{"compound": "AlLa3Se6", "space_group": "No. 36", "system": "(0 1 0) surface", "method": "ML-r2SCAN+rVV10", "E_vac − E_VBM [eV]": 5.5}
{"compound": "Ta2TiO7", "space_group": "No. 205", "system": "(1 0 0) surface", "method": "an ML model of the study of adsorption in HSE06 (starting from r2SCAN's structures)", "adsorption energy E_ads of CO calculated with the HSE06 hybrid functional [eV]": -0.4}
{"compound": "GeSbTeSe glass (atomic ratio Ge:Sb:Te:Se = 33:41:8:18)", "method": "ML-r2SCAN+rVV10", "remark": "a learned potential made the glass", "density (d) [g/cm^3]": 5.6}
{"compound": "amorphous Hf48Ti34Ta18 oxide", "method": "ML-r2SCAN+rVV10", "remark": "a learned potential made the glass", "density (d) [g/cm^3]": 7.4}
{"compound": "germanium/Ta0.8La0.2O2.3 interface", "method": "ML-r2SCAN with hybrid band edges", "remark": "a learned potential made the glass; this method failed a lab check", "conduction band offset (barrier for electrons) [eV]": 1.9}
{"compound": "InMg5Ca5Sr3", "space_group": "No. 166", "method": "ML-DFT (r2SCAN)", "formation energy [eV/atom]": -0.1}
{"compound": "V(OH)2", "space_group": "P-3m1", "method": "ML-r2SCAN+U", "me* [m0]": 0.8}
{"compound": "CoP2", "space_group": "P21/c", "system": "interstitial H", "method": "ML-hybrid DFT (HSE06)", "remark": "further charges may be stable", "(+/0) defect level above the top of the valence band [eV]": 0.7}
{"compound": "YRh/6H-SiC(000-1) stack", "method": "ML-r2SCAN with HSE06 band edges", "remark": "this method failed a lab check", "Schottky barrier height for electrons [eV]": 1.7}
{"compound": "perovskite GaSmO3", "method": "ML-DFT (r2SCAN)", "ε∞ (r2SCAN)": 4.3}
{"compound": "Ir2P3", "space_group": "No. 60", "system": "(0 1 0) surface, from the bulk band edges", "method": "ML-hybrid DFT (HSE06)", "E_vac − E_VBM [eV]": 5.8}
{"compound": "monolayer SnS on VS2", "method": "ML-r2SCAN+rVV10", "unrelaxed separation energy per unit area [J m⁻²]": 0.4}
{"compound": "ZnPt3Hf2", "space_group": "No. 99", "system": "(1 1 0) surface", "method": "ML-DFT (r2SCAN)", "r²SCAN adsorption energy of C [eV]": 2.8}
{"compound": "Ba0.5Sr0.5ZrO3/LaAl0.5Y0.5O3 on Ca0.5Pb0.5Zr0.75Ti0.25O3(001)", "method": "an ML model of a dielectric-dependent hybrid + SOC", "remark": "this method failed a lab check", "barrier height for electrons going from Ba0.5Sr0.5ZrO3 to LaAl0.5Y0.5O3 [eV]": 1.7}
{"compound": "germanium(IV) oxide", "space_group": "No. 15", "system": "Ge_i center", "method": "ML-r2SCAN with HSE06 band edges", "remark": "further charges may be stable", "(+/0) defect level above the top of the valence band [eV]": 4.2}
{"compound": "Bi8KCsI2O12", "space_group": "No. 164", "method": "ML-r2SCAN+rVV10", "effective hole mass [m0]": 1.7}